{"formula": "tetragonal CaNi2Zn3", "sg": "P4/mmm, #123", "xc": "ML-r²SCAN", "C12 [GPa]": 55}
{"formula": "monoclinic Sr2Ag2Zn", "sg": "C2/m, #12", "xc": "ML-r²SCAN", "C12 [GPa]": 29}
{"formula": "hexagonal RuV", "sg": "P63/mmc, #194", "xc": "ML-r²SCAN", "C12 [GPa]": 203}
{"formula": "rhombohedral SrZrBa2", "sg": "R-3m, #166", "xc": "ML-r2SCAN+rVV10", "C12 [GPa]": 10}
{"formula": "monoclinic Cs2NiGeS4", "sg": "Pc, #7", "xc": "ML-r²SCAN", "C12 [GPa]": 14}
{"formula": "tetragonal Y2AuIn8", "sg": "P4/mmm, #123", "xc": "ML-r²SCAN", "C12 [GPa]": 40}
{"formula": "rhombohedral Ta2Te3", "sg": "R-3, #148", "xc": "ML-r2SCAN+rVV10", "C12 [GPa]": 31}
{"formula": "tetragonal Sr5MoO8", "sg": "P42/n, #86", "xc": "ML-r²SCAN", "C12 [GPa]": 61}
{"formula": "cubic Ti3Ni4As3N", "sg": "P-43m, #215", "xc": "ML-r2SCAN+rVV10", "C12 [GPa]": 122}
{"formula": "triclinic Y6Cd2Ge3As4S3", "sg": "P-1, #2", "xc": "ML-r2SCAN+rVV10", "C12 [GPa]": 41}
{"formula": "hexagonal Sc3LaPd2In3", "sg": "P-62m, #189", "xc": "ML-r²SCAN", "C12 [GPa]": 58}
{"formula": "hexagonal Nb3TeI7", "sg": "P63mc, #186", "xc": "ML-r2SCAN+rVV10", "C12 [GPa]": 18}
{"formula": "tetragonal MnAu4", "sg": "I4/m, #87", "xc": "ML-r²SCAN", "C12 [GPa]": 118}
{"formula": "cubic CaBaPt4", "sg": "F-43m, #216", "xc": "ML-r²SCAN", "C12 [GPa]": 101}
{"formula": "orthorhombic SrMgO2", "sg": "Cmcm, #63", "xc": "ML-r²SCAN", "C12 [GPa]": 56}
{"formula": "cubic Er4Ir7Bi6", "sg": "Im-3m, #229", "xc": "ML-r²SCAN", "C12 [GPa]": 107}